Estimated by a model fitted to DFT

With ML-estimated HSE06, we obtain for a phosphorus–bismuth defect pair (PSi–BiGe) in zincblende SiGe (ordered alloy structure) a binding energy (positive if they attract) (between neutral defects) of 0.5 eV. Calculations on C on Si's site next to interstitial Be in alpha-quartz SiO2 in P3221 with estimated HSE06 yield a binding energy (positive if they attract) (Fermi level at the conduction band's bottom) of 2.77 eV. With ML-predicted HSE06, we obtain for a vacancy–silicon defect pair (VGa–SiZn) in indium gallium zinc oxide InGaZnO4 in No. 10 (ordered alloy structure) a binding energy (positive if they attract) (Si_Zn(+2) + v_Ga(-2) → Si_Zn–v_Ga(0)) of 1.88 eV. Calculations on a lithium–indium defect pair (Li(i)–In(Mg)) in magnesium oxide MgO with ML-estimated HSE06 yield a binding energy (positive if they attract) (Fermi level at the conduction band's bottom) of 0.47 eV. With ML-estimated HSE06, we obtain for In on Zn's site next to P on Se's site in zinc-blende ZnSe in F-43m a binding energy (positive if they attract) (In_Zn(+1) + P_Se(-1) → In_Zn–P_Se(0)) of 0.73 eV. Calculations on a tungsten–carbon defect pair (WHf–CHf) in m-HfO2 with ML-HSE06 yield a binding energy (positive if they attract) (C_Hf(-4) + W_Hf(-1) → C_Hf–W_Hf(-5)) of 0.18 eV. With ML-estimated HSE06, we obtain for vanadium at an interstitial site next to a nitrogen substitutional on oxygen in tetragonal GeO2 a binding energy (positive if they attract) (N_O(-1) + vanadium_i(+1) → N_O–vanadium_i(0)) of 1.26 eV. With ML-predicted HSE06, we obtain for Zn on Si's site next to interstitial N in diamond cubic Si in Fd-3m a binding energy (positive if they attract) (Zn_Si(-1) + N_i(+1) → Zn_Si–N_i(0)) of 1.55 eV.